{"formula": "TiGaAlO4", "sg": "P4122", "case": "at 300 K", "xc": "ML-r2SCAN+U", "phonon frequency at which cumulative κ_lat reaches 50% of the total [cm⁻¹]": 74}
{"formula": "Al3Ca3Ga3NbO20V3", "sg": "#3", "case": "at 300 kelvin", "xc": "ML-r2SCAN+U", "median mean free path of heat carriers [nm]": 42}